CH3LiO3 [Pna21] | ML-HSE06 | estimated E$_g$: 7.2 eV
Na$_2$YReN$_4$ [P$\bar{3}$m1] | ML-r2SCAN | bulk modulus B: 75 GPa
Se-Sb-Mg-Ge glass (27 at.% Sb, 12 at.% Mg and 8 at.% Ge, balance Se) | ML-HSE06 (remark: a learned potential made the glass) | estimated energy gap excluding band tails: 2.0 eV
Cd$_2$SnGeP$_4$ [I$\bar{4}$], at a temperature of 300 K | ML-r2SCAN | κ$_L$ (isotopically pure): 15 W/m-K
Sr$_2$As$_6$O$_{11}$ [P1] | ML-r2SCAN | bulk modulus B: 31 GPa
Ba14Na8AgBi5As8 [P-1], temperature: 300 | ML-r2SCAN | average LTC at 300 K excluding isotope scattering, from r2SCAN Boltzmann transport calculations: 0.6 W/m-K
crystalline Ru3Nb on amorphous ZrO2 with 2 O/nm² between them | ML-r2SCAN (remark: a learned potential made the glass) | unrelaxed work of separation: 3.0 J/m²
Th$_5$Si$_6$ [I$\bar{4}$2d] | ML-r2SCAN | ΔH$_f$: -0.7 eV/atom
CrTeSF2 [P21/c] | ML-r2SCAN and r2SCAN+rVV10 | high-frequency dielectric constant: 6.8
Th$_3$SnO$_8$ [P2/c], neutral V$_{O}$, oxygen chemical potential at its upper limit | ML-r2SCAN | defect formation enthalpy ΔH$_f$: 4.3 eV
S-Ge-Te glass (30 at.% Ge and 13 at.% Te, balance S) | an ML model of a learned potential | ρ: 3.0 g/cm3
AgIn$_8$Bi$_2$(20$\bar{1}$) slab [P2$_1$/m] | ML-r2SCAN | workfunction: 4.0 eV
NaFeU2O8 [C2/m] | ML-r2SCAN+U | estimated E$_g$: 2.0 eV
interface between Ag(001) and Sn-terminated orthorhombic perovskite-structured CaSnO$_3$(010) | ML-r2SCAN+rVV10 with HSE06 band edges | Schottky barrier height for electrons: 1.4 eV
Zr$_{10}$FeSb$_5$(201) slab [I422] | ML-RPBE | adsorption energy of CO calculated with the RPBE functional: -2.5 eV
K$_3$ScIn$_2$O$_6$(20$\bar{1}$) slab [C2/m] | ML-r2SCAN | ionization potential: 3.7 eV